Machine-learning estimates, not calculations

Crystal & Space group & Case & Functional & Migration barrier [eV] \\
\hline
Y$_2$O$_3$ & Ia-3, no. 206 & migration of the W interstitial, bixbyite, charge state +4 & ML-predicted DFT-r2SCAN & 2.24 \\
SiC & P6$_3$mc, no. 186 & migration of the Co interstitial, 4H, charge state 0 & ML-DFT-HSE06 & 1.54 \\
Al$_2$O$_3$ & R-3c, no. 167 & migration of the Co interstitial, corundum, charge state +2 & ML-predicted DFT-r2SCAN & 3.27 \\
ZnSe & - & migration of the Ru interstitial, charge state 0 & ML-DFT-r2SCAN & 0.86 \\